| Formula | Symmetry | Method | Remark | Result |
|---|---|---|---|---|
| copper(I) hydride | I4/mmm, tetragonal | ML-DFT (r2SCAN) | - | modulus of elasticity in shear 29.7 GPa |
| Tl$_{3}$Hf/a-HfO$_{2}$ | - | ML-DFT (r2SCAN) | a learned potential made the glass; this method failed a lab check | Φ$_{m}$,eff 3.59 eV |
| a-Hf$_{0.7}$In$_{0.3}$O$_{1.59}$N$_{0.18}$ deposited on GaN | - | ML-r²SCAN with hybrid band edges | a learned potential made the glass; this method failed a lab check | conduction-edge offset (Hf$_{0.7}$In$_{0.3}$O$_{1.59}$N$_{0.18}$ relative to GaN) 0.43 eV |
| In(101)/X2 oxyorthosilicate-type Y$_{2}$SiO$_{5}$($\bar{1}$11) stack | - | ML-r²SCAN+rVV10 with HSE06 band edges | - | n-type Schottky barrier 2.60 eV |